Surrogate-model predictions

estimated r2SCAN+rVV10 predicts that palmierite-type strontium orthovanadate (0001) with an α-Cr₂O₃(011̄2) overlayer has a work of separation of 1.19 J/m^2. estimated r2SCAN+rVV10 gives scheelite-type SrZnF₄(001) with a cubic scandium monosulfide (100) overlayer (remark: this method failed a lab check: work of separation) a work of separation of 1.22 J/m^2. estimated r2SCAN+rVV10 predicts that Pnma SrRuO3(010) on P6/mmm ZrB2(11-20) has a work of separation of 3.48 J/m^2. estimated r2SCAN+rVV10 predicts that tantalum nitride (101̄0) [P6̄m2] with a hexagonal LaGa₂(101̄2) overlayer has a work of separation of 1.72 J/m^2. estimated r2SCAN+rVV10 gives tetragonal Ta₂Se(001) with a rock-salt holmium arsenide (100) overlayer a work of separation of 0.57 J/m^2. estimated r2SCAN+rVV10 gives α-BiNbO₄(010) with a tetragonal Ti₃Ge(101) overlayer (remark: this method failed a lab check: work of separation) a work of separation of 2.88 J/m^2. estimated r2SCAN+rVV10 gives Pm-3n V3Sn(100) on Fm-3m ScN(100) (remark: this method failed a lab check: work of separation) a work of separation of 2.26 J/m^2. estimated r2SCAN+rVV10 predicts that monoclinic Bi₂In₄S₉(100) with a PbFCl-type lanthanum fluorosulfide (001) overlayer has a work of separation of 0.42 J/m^2. estimated r2SCAN+rVV10 predicts that rhombohedral SrSn₂As₂(0001) with a titanium disilicide (021) [Cmcm] overlayer has a work of separation of 0.83 J/m^2. estimated r2SCAN+rVV10 gives spinel zinc thioaluminate (110) with a hexagonal Hf₅Al₃N(101̄0) overlayer (remark: this method failed a lab check: work of separation) a work of separation of 1.55 J/m^2. estimated r2SCAN+rVV10 gives cubic Sc₃InN(110) with a cubic Ir₃Ge₇(110) overlayer a work of separation of 2.95 J/m^2. estimated r2SCAN+rVV10 gives Fd-3m PrMg2(110) on F-43m CuI(110) (remark: this method failed a lab check: work of separation) a work of separation of 1.49 J/m^2. estimated r2SCAN+rVV10 predicts that monoclinic bismuth dioxide (100) with a trigonal platinum diselenide (0001) overlayer (remark: this method failed a lab check: work of separation) has a work of separation of 0.25 J/m^2. estimated r2SCAN+rVV10 gives cubic boron phosphide (111)B with a cubic ScPd₃(111) overlayer (remark: this method failed a lab check: work of separation) a work of separation of 2.57 J/m^2. estimated r2SCAN+rVV10 predicts that delafossite PtCoO₂(0001) with a WC-type molybdenum phosphide (101̄1) overlayer has a work of separation of 5.48 J/m^2. estimated r2SCAN+rVV10 predicts that monoclinic strontium dialuminate (100) with a hexagonal Ta₂AlC(0001) overlayer (remark: this method failed a lab check: work of separation) has a work of separation of 1.86 J/m^2.